Estimated by a model fitted to DFT

{"formula": "diamond cubic Si", "sg": "No. 227", "case": "Li_i-Co_i", "xc": "estimated HSE06", "binding energy (positive if they attract) (Co_i(0) + Li_i(+1) → Co_i–Li_i(+1)) [eV]": 0.13}
{"formula": "rutile SnO2", "sg": "P42/mnm", "case": "Cd on Sn's site next to a vacancy of Sn", "xc": "ML-estimated HSE06", "binding energy (positive if they attract) (Cd_Sn(-2) + v_Sn(-1) → Cd_Sn–v_Sn(-3)) [eV]": 0.12}
{"formula": "monoclinic HfO2", "sg": "P21/c", "case": "In on Hf's site next to a vacancy of Hf", "xc": "ML-HSE06", "binding energy (positive if they attract) (In_Hf(-1) + v_Hf(+1) → In_Hf–v_Hf(0)) [eV]": 0.62}
{"formula": "monoclinic HfZrO4", "sg": "No. 7", "case": "O_i-Sr_Hf, ordered alloy phase", "xc": "surrogate HSE06", "binding energy (positive if they attract) (Sr_Hf(-2) + O_i(0) → Sr_Hf–O_i(-2)) [eV]": 0.61}
{"formula": "4H-SiC", "sg": "P63mc", "case": "Ca on C's site next to P on Si's site", "xc": "estimated HSE06", "binding energy (positive if they attract) (Fermi level at the conduction band's bottom) [eV]": 2.02}
{"formula": "fluorite CaF2", "case": "H_i-Ta_Ca", "xc": "ML-predicted HSE06", "binding energy (positive if they attract) (between neutral defects) [eV]": 3.61}
{"formula": "bixbyite In2O3", "sg": "No. 206", "case": "Y_In-C_O", "xc": "ML-estimated HSE06", "binding energy (positive if they attract) (C_O(+2) + Y_In(0) → C_O–Y_In(+2)) [eV]": -0.16}
{"formula": "wurtzite AlN", "sg": "P63mc", "case": "Nb on Al's site next to S on N's site", "xc": "ML-estimated HSE06", "binding energy (positive if they attract) (Nb_Al(0) + S_N(+1) → Nb_Al–S_N(+1)) [eV]": 0.58}
{"formula": "wurtzite GaN", "sg": "P63mc", "case": "Be on Ga's site next to interstitial Ga", "xc": "ML-HSE06", "binding energy (positive if they attract) (Fermi level at mid-gap) [eV]": 4.18}
{"formula": "zinc blende GaAs", "sg": "No. 216", "case": "Ta_Ga-S_As", "xc": "ML-estimated HSE06", "binding energy (positive if they attract) (between neutral defects) [eV]": 0.38}
{"formula": "wurtzite BeO", "sg": "P63mc", "case": "Ge on Be's site next to Se on O's site", "xc": "ML-HSE06", "binding energy (positive if they attract) (Ge_Be(-2) + Se_O(0) → Ge_Be–Se_O(-2)) [eV]": 1.43}
{"formula": "tetragonal ZrSiO4", "sg": "No. 141", "case": "Si_Zr-Ge_Zr", "xc": "ML-predicted HSE06", "binding energy (positive if they attract) (Ge_Zr(-2) + Si_Zr(-1) → Ge_Zr–Si_Zr(-3)) [eV]": -0.06}
{"formula": "hexagonal La2O3", "sg": "P-3m1", "case": "Ag on La's site next to W on La's site", "xc": "ML-HSE06", "binding energy (positive if they attract) (Ag_La(0) + W_La(+3) → Ag_La–W_La(+3)) [eV]": 0.52}
{"formula": "α-Al2O3", "sg": "No. 167", "case": "N_i-Fe_Al", "xc": "ML-estimated HSE06", "binding energy (positive if they attract) (Fe_Al(0) + N_i(+2) → Fe_Al–N_i(+2)) [eV]": 0.44}
{"formula": "h-BN", "sg": "P63/mmc", "case": "Sb on B's site next to interstitial Fe", "xc": "surrogate HSE06", "binding energy (positive if they attract) (Sb_B(-1) + Fe_i(0) → Sb_B–Fe_i(-1)) [eV]": 2.31}
{"formula": "monoclinic ZrO2", "case": "Nb_Zr-Nb_Zr", "xc": "ML-HSE06", "binding energy (positive if they attract) (Fermi level at the conduction band's bottom) [eV]": -0.1}